Rough figures, taken from calculations and perturbed at random

At the approximate HSE06 level, C on O's site next to Ti on Hf's site in HfZrO4 (space group Pc) (an ordered alloy) (remark: some electrons of C_O–Ti_Hf(-3) may be the host's own) shows a binding energy of the complex (C_O²⁻ + Ti_Hf⁻ -> (C_O–Ti_Hf)³⁻, energy released on pairing) of -0.65 eV.

According to approximate HSE06, the Ca_Al-O_N associate in AlN has a binding energy of the complex (Ca_Al⁰ + O_N⁺ -> (Ca_Al–O_N)⁺, energy released on pairing) of 0.92 eV.

According to approximate HSE06, the As_B-Si_B associate in cubic BAs has a binding energy of the complex (As_B⁰ + Si_B⁺ -> (As_B–Si_B)⁺, energy released on pairing) of -0.13 eV.

According to approximate HSE06, the Ti_Mo-Va_Mo associate in 2H-MoS2 (space group P6_3/mmc, #194) has a binding energy of the complex (Ti_Mo⁻ + Va_Mo⁰ -> (Ti_Mo–Va_Mo)⁻, energy released on pairing) of 1.12 eV.

According to approximate HSE06, the In_Ga-F_i associate in GaN (remark: In_Ga–F_i can rearrange into a lower defect; F_i can rearrange into a lower defect) has a binding energy of the complex (neutral defects, energy released on pairing) of -0.07 eV.

At the approximate HSE06 level, B on Mg's site next to Sc on Mg's site in MgO (space group Fm-3m) (remark: B_Mg–Sc_Mg(-2) has rearranged away from the named sites; some electrons of B_Mg(-2) may be the host's own) shows a binding energy of the complex (n-type limit, E_F = E_c, energy released on pairing) of 1.64 eV.

According to approximate HSE06, the Ti_In-H_i associate in bixbyite In2O3 (space group Ia-3, #206) has a binding energy of the complex (neutral defects, energy released on pairing) of -0.51 eV.

At the approximate HSE06 level, the N_C-C_i associate in cubic diamond (C) shows a binding energy of the complex (N_C⁰ + C_i⁻ -> (N_C–C_i)⁻, energy released on pairing) of 5.96 eV.

According to approximate HSE06, C on O's site next to C on Si's site in alpha-quartz SiO2 (space group P3221) has a binding energy of the complex (C_O⁺ + C_Si⁰ -> (C_O–C_Si)⁺, energy released on pairing) of 4.1 eV.

According to approximate HSE06, the Ca_Al-Cl_O associate in sapphire (Al2O3) has a binding energy of the complex (neutral defects, energy released on pairing) of 8.58 eV.

According to approximate HSE06, the Va_O-Va_O associate in monoclinic HfO2 (space group P2_1/c, #14) has a binding energy of the complex (Fermi level at the host's own trapped hole's level, energy released on pairing) of -0.95 eV.

At the approximate HSE06 level, N on O's site next to a vacancy of O in beta-Ga2O3 (space group C2/m) shows a binding energy of the complex (N_O⁻ + Va_O²⁺ -> (N_O–Va_O)⁺, energy released on pairing) of 1.11 eV.